# Neural-network predictions for real and hypothetical materials

formula; method; unrelaxed work of adhesion [J/m^2]
Ag(111)/1L-MoSi2N4 junction; ML-r²SCAN+rVV10; 0.45
Os(10-10)/1L-InSe junction; ML-r²SCAN+rVV10; 3.60
CoSi2(110)/1L-HfSe2 junction; ML-r²SCAN+rVV10; 0.56
Re(10-10)/1L-PtS2 junction; ML-r²SCAN+rVV10; 4.49
Al(100)/1L-MoTe2 junction; ML-r²SCAN+rVV10; 0.41
Cu(100)/1L-ZrS2 junction; ML-r²SCAN+rVV10; 1.27
monolayer InSe on TaN(100); ML-r²SCAN+rVV10; 2.59
AuIn2(111)/1L-BiOCl junction; ML-r²SCAN+rVV10; 0.27
monolayer SnS2 on NbSe2; ML-r²SCAN+rVV10; 0.24
Cu(111)/1L-PdS2 junction; ML-r²SCAN+rVV10; 1.29
monolayer WSSe (S side down) on Ta(110); ML-r²SCAN+rVV10; 1.81
monolayer GeS on Ru(10-11); ML-r²SCAN+rVV10; 3.54
Ni(100)/1L-InSe junction; ML-r²SCAN+rVV10; 1.88
monolayer PdS2 on RuO2(110); ML-r²SCAN+rVV10; 0.50
monolayer ZrS3 on TiSe2; ML-r²SCAN+rVV10; 0.28
monolayer MoTe2 on VSe2; ML-r²SCAN+rVV10; 0.34